Properties predicted by machine learning for possibly hypothetical materials

ML-DFT (r2SCAN) predicts that monoclinic BaSnGeO5 [C2/c] has an ε_∞ (r2SCAN) of 3.6.